Estimates, from a fitted model

Columns: ML-estimated direct gap [electron volts]; ML-estimated thermal conductivity k [W/(m K)]
Ag2 Ga2 S3 Se1, 2.3 0.77
SnBrN, 2.9 6.8
SrBi2Te2Br4, 1.4 0.44
Si₀.₀₂₆Ge₀.₉₁₇₇O₀.₀₄₈₃In₀.₀₀₈, 0.8 3.9
Cr1 O4 W1, 1.7 11
AgGa0.85Al0.15GeTe4, 0.9 1.0
K3SiSe3, 3.4 1.0
Cr3 N6 Sm1 W1, 1.4 4.8
K2As2S15Ga2P4, 3.1 1.0
As1 Cu3 Ta2 Te11, 0.68 1.3
In6 Se9 Te3 Tl2 Zn2, 1.8 0.69
Pb0.6Sr0.4Ti0.995Mn0.005O3, 3.5 2.4
SiP₁.₉₄As₀.₀₆ [No. 62], 2.2 11
Ga₁.₄₂Fe₀.₅₈O₃ [No. 12], 3.4 8.0
OSeSi, 4.6 5.0
Ag4 Sb2 Se7, 1.1 0.31
O4 Rb4 Zr1, 4.3 1.1
YbAs4Se6, 0.9 1.1
Fe1 P4 Sn4, 0.62 2.5
Ge2 K2 Pd1, 1.3 1.3